Estimates for ideal, clean interfaces

surrogate r2SCAN+rVV10 gives Im-3m Na(100) on P63/mmc Ti(10-11) an interfacial work of separation of 1.09 J/m^2.